Estimates from a network trained on simulations:

Calculations on LaCrPd2 (space group R3c, #161) with ML-r2SCAN yield a reflectance at a wavelength of 650 nm of 53.1 %.
Calculations on SnNb5Se8 (space group C2/m) with ML-r2SCAN yield a reflectance at a wavelength of 650 nm of 43.2 %.
Calculations on Pd5Te4 (space group R3m, #160) with ML-r2SCAN+rVV10 yield a reflectance at a wavelength of 650 nm of 64.4 %.
With ML-r2SCAN, we obtain for Sc2RhPtZn4 (space group Amm2) a reflectance at a wavelength of 650 nm of 57.0 %.
With ML-r2SCAN, we obtain for Mg2Pt9Al (space group P4/mmm, #123) a reflectance at a wavelength of 650 nm of 58.8 %.
With ML-r2SCAN, we obtain for Sc3HfB6 (space group Amm2, #38) a reflectance at a wavelength of 650 nm of 38.8 %.
With ML-r2SCAN, we obtain for Y5Au4Ag (space group P4/mmm, #123) a reflectance at a wavelength of 650 nm of 57.6 %.
Calculations on Rh2SnAs (space group P21/m) with ML-r2SCAN yield a reflectance at a wavelength of 650 nm of 53.2 %.